Neural-network predictions for materials that may not exist

[ML-r²SCAN] Y12Cr5C15 (P-62m, no. 189): g(E_F) = 0.249 per eV per atom